ZrRuSi contact to F-terminated diamond(001); ML-r2SCAN with HSE06 band edges (remark: this method failed a lab check); electron barrier: 0.62 eV
Rh$_{2}$Ge contact to GaP(110); ML-r2SCAN with HSE06 band edges (remark: this method failed a lab check); electron barrier: 1.26 eV
NbNi$_{3}$ contact to 3C-SiC(110); ML-r2SCAN with HSE06 band edges (remark: this method failed a lab check); electron barrier: 0.66 eV
HfSi$_{2}$ contact to AlGaN$_{2}$(0001); ML-r2SCAN with HSE06 band edges (remark: this method failed a lab check); electron barrier: 0.94 eV
CuSe$_{2}$ contact to ZnS(001); ML-r2SCAN with HSE06 band edges (remark: this method failed a lab check); electron barrier: 2.12 eV
LaZn$_{5}$ contact to CdS(10$\bar{1}$0); ML-r2SCAN with HSE06 band edges (remark: this method failed a lab check); electron barrier: -0.12 eV
NbB$_{2}$ contact to 3C-SiC(110); ML-r2SCAN with HSE06 band edges (remark: this method failed a lab check); electron barrier: 0.64 eV
ZrVSi contact to GaP(001); ML-r2SCAN with HSE06 band edges (remark: this method failed a lab check); electron barrier: 1.04 eV
CuAl2 on ZnS(001); ML-r2SCAN with HSE06 band edges (remark: this method failed a lab check); electron barrier: 1.01 eV
NbAl$_{3}$ contact to Si(001); ML-r2SCAN with HSE06 band edges (remark: this method failed a lab check); electron barrier: 0.37 eV
TiB$_{2}$ contact to c-BN(001); ML-r2SCAN with HSE06 band edges (remark: this method failed a lab check); electron barrier: 2.59 eV
WNi$_{4}$ contact to diamond(111); ML-r2SCAN with HSE06 band edges (remark: this method failed a lab check); electron barrier: 4.37 eV